Using InCo3F9? Its ML-estimated shear modulus is 38 GPa. Exercise 4. Use the fact that the ML-estimated rigidity of PrAl0.1Ga0.9O3 is 90 GPa.